Surrogate-model predictions for real and hypothetical materials (not calculations)

Formula; Symmetry; Case; Functional; Remark; Result
amorphous In37Zn25Al23La15 oxide; -; -; ML-DFT (r2SCAN); a learned potential made the glass; static relative permittivity εr 15
CdGeAsP; Cc; Hf on Ge's site; ML-DD-RSH-CAM; further charges may be stable; donor level (+1/0) above Ev 0.0 eV
(1̄11) Ba₃GeNb₃₂O₅₆ surface; P1; -; ML-DFT (r2SCAN); -; surface energy per unit area 1.0 J m-2
(XeF₂)(BrF₅); I4/m; -; ML-r²SCAN+rVV10; -; hole eff. mass 5 m₀
YNb₂W₃C₃N₃; P6̄; -; ML-DFT (PBEsol); -; elastic shear modulus 189 GPa
ScHfIrNi; Fmm2; -; ML-DFT (r2SCAN); -; elastic shear modulus 49 GPa
I4/mcm dimolybdenum boride (211) on a Pm3̄m ErMg(100) substrate; -; -; ML-r²SCAN+rVV10; this method failed a lab check; interfacial work of separation 3.4 J m-2
1L tin diselenide on an aluminum(110) electrode; -; -; ML-r²SCAN+rVV10 with HSE06 band edges; this method failed a lab check; barrier height ΦBn 0.4 eV
RbCu2Cl2F3; P21/c; -; ML-DFT (r2SCAN); -; hole eff. mass 7 m₀
Ba₄LaSe₅; I4/mmm; -; ML-r²SCAN+rVV10; -; ΔHf -2.4 eV/atom
bilayer CuSe₂Cl; -; -; ML-r²SCAN+rVV10; this method failed a lab check; work of adhesion 0.28 J m-2
molybdenum(110) in contact with spinel-type magnesium gallate (001); -; -; ML-r²SCAN+rVV10 with HSE06 band edges; -; barrier height ΦBn 1.1 eV
sodium niobate–strontium stannate heterointerface, strained to SrHf₀.₅Ge₀.₅O₃ (001); -; -; an ML model of a dielectric-dependent hybrid + SOC; this method failed a lab check; Ec(SrSnO₃) - Ec(NaNbO₃) 0.5 eV
Li2AlRhO4; C2/m; (20-1) surface, from the bulk band edges; ML-DFT (r2SCAN); -; VBM depth below vacuum 3.9 eV
YBiO3; R3c; Ti on O's site; ML-r²SCAN with HSE06 band edges; further charges may be stable; acceptor level (0/−1) above Ev 3.0 eV
PbMg₁₈Hg₁₇S₃₆; P2₁/c; -; ML-DFT (r2SCAN); without LO-TO splitting; maximum zone-center phonon frequency (no LO-TO splitting) 377 cm^-1